These calculated values have been blurred a little, so none is exact

Task: estimate the approximate HSE result for the Y_Sn–Ga_Sn pair in tetragonal SnO.
Answer: pair binding energy (energy released on pairing) for neutral defects 1.1 eV

Task: estimate the approximate HSE result for C on Si's site next to a vacancy of Si in diamond cubic Si (Fd-3m).
Answer: pair binding energy (energy released on pairing) for neutral defects 0.22 eV

Task: estimate the approximate r²SCAN result for N migration by the vacancy mechanism in SiC (P63mc) (4H, on Si's site, paired with a vacancy of Si, charge +1) (remark: In r2SCAN a form with the empty site further from the guest, or the host further rearranged, lies up to 0.9 eV below the lowest compact form; In r2SCAN the search met a form with two or more host atoms on other elements' sites, 7.3 eV under the path's top; The program warned of excitonic_instability at the lowest form or on the highest hop, so an electronic state may not be the lowest; At the highest saddle the closed shell isn't the lowest electronic state).
Answer: barrier to migration along the (0 0 1) plane 5.81 eV

Task: estimate the approximate HSE result for the Ta_Zr–Al_Zr pair in baddeleyite (ZrO2) (remark: at or just beyond a band edge in HSE06).
Answer: (2−/−) double acceptor level above the valence band 4.97 eV

Task: estimate the approximate HSE result for the N_O–Hf_Ge pair in alpha-quartz GeO2.
Answer: pair binding energy (energy released on pairing) for neutral defects -0.94 eV

Task: estimate the approximate r²SCAN result for diffusion of interstitial La in zincblende CdTe (No. 216) (3+ charge state) (remark: The lowest form's or the saddle's largest moves, in the smaller cell and then in HSE06, add up to over 0.8 Å, so HSE06's value is less sure).
Answer: E_mig for 3D diffusion 0.82 eV

Q: What does approximate HSE give for the N_O–C_O pair in m-HfO2 (remark: a level of C_O–N_O may be missing)?
A: The pair binding energy (energy released on pairing) for C_O••• + N_O′ → (C_O–N_O)•• is 3.1 eV.

Task: estimate the approximate r²SCAN result for diffusion of O-site F via O vacancies in wurtzite ZnO (No. 186) (1+ charge state).
Answer: barrier to migration along the (0 0 1) plane 2.59 eV

Task: estimate the approximate HSE result for diffusion of interstitial N in bulk 2H-WSe2 (No. 194) (1- charge state).
Answer: barrier to migration along the (0 0 1) plane 2.55 eV

Task: estimate the approximate HSE result for the Va_O–La_Zr pair in HfZrO4 (No. 7) (chemically ordered alloy).
Answer: pair binding energy (energy released on pairing) for La_Zr′ + Va_O′′ → (La_Zr–Va_O)′′′ -0.31 eV

Q: What does approximate HSE give for N_O in bixbyite Y2O3?
A: The (0/2+) transition level below the conduction band is 3.99 eV.

Q: What does approximate HSE give for the C_As–As_Ga pair in zincblende GaAs?
A: The pair binding energy (energy released on pairing) for As_Ga• + C_As′ → (As_Ga–C_As)× is 0.14 eV.

Task: estimate the approximate HSE result for the N_O–F_O pair in bixbyite In2O3.
Answer: (0/+) donor level above the valence band 1.43 eV

Q: What does approximate HSE give for the Ti_Ga–Be_Ga pair in monoclinic Ga2O3?
A: The (−/0) acceptor level above the valence band is 3.73 eV.

Task: estimate the approximate HSE result for Cr migration by the interstitial mechanism in ZnS (F-43m) (zinc-blende, charge +1, unpaired electrons: 5).
Answer: E_mig for 3D diffusion 0.46 eV

Task: estimate the approximate HSE result for the Ti_Hf–B_Si pair in zircon-type HfSiO4 (remark: the host may rearrange around B_Si–Ti_Hf(+2)).
Answer: pair binding energy (energy released on pairing) for Fermi energy at the valence band edge 0.31 eV

Task: estimate the approximate HSE result for B migration by the interstitial mechanism in MgO (Fm-3m) (rock-salt, charge -1, unpaired electrons: 2).
Answer: E_mig for 3D diffusion 3.17 eV

Q: What does approximate r²SCAN give for Si migration by the interstitial mechanism in LaAlO3 (R-3c) (rhombohedral, charge 0) (remark: r2SCAN's barrier changed by -0.34 eV from the smaller supercell to the larger, so it may not be converged in the cell's size)?
A: The E_mig for 3D diffusion is 0.77 eV.

Q: What does approximate HSE give for the C_Si–C_Si pair in α-quartz SiO2 (No. 154) (remark: C_Si–C_Si(0) may not be converged)?
A: The (0/+) donor level above the valence band is 2.36 eV.

Q: What does approximate HSE give for the Mg_Al–Mg_Al pair in theta-Al2O3?
A: The pair binding energy (energy released on pairing) for neutral defects is 0.39 eV.

Task: estimate the approximate HSE result for the H_i–Hf_La pair in hexagonal La2O3 (remark: a level of Hf_La–H_i(-1) may be missing).
Answer: (−/0) acceptor level above the valence band 4.95 eV

Task: estimate the approximate r²SCAN result for B migration by the interstitial mechanism in Co (P63/mmc) (hcp).
Answer: barrier to migration along the (0 0 1) plane 1.06 eV

Task: estimate the approximate HSE result for the Va_Si–Va_N pair in sinoite (Si2N2O) (remark: v_N–v_Si(-1) can rearrange into a lower defect; v_N–v_Si can rearrange into a lower defect; v_N can rearrange into a lower defect; the host may rearrange around v_Si(-2); v_Si can rearrange into a lower defect).
Answer: pair binding energy (energy released on pairing) for Va_N• + Va_Si′′ → (Va_N–Va_Si)′ 5.36 eV

Q: What does approximate HSE give for the P_N–Ca_Ga pair in wurtzite GaN (No. 186) (remark: Ca_Ga–P_N can rearrange into a lower defect)?
A: The pair binding energy (energy released on pairing) for Fermi energy at the conduction band edge is -0.57 eV.